A fitted model's guesses (not first-principles results)

Calculations on Fr₂CoH₅ (No. 44) with ML-r2SCAN+U+rVV10 shifted to the HSE06 gap yield a long-wavelength birefringence of 0.035.
Calculations on LaPd₅ (No. 191) with ML-r²SCAN yield a vibrational free energy at 1000 K of -483 meV atom⁻¹.
Calculations on Pt₄O₃ (No. 63) with ML-r²SCAN yield a transverse acoustic velocity of 1.80 km/s.
With ML-r2SCAN+rVV10, we obtain for KAgUSe₃ (No. 63) (at T = 300 K) a c-axis lattice thermal conductivity of 1.89 W/m·K.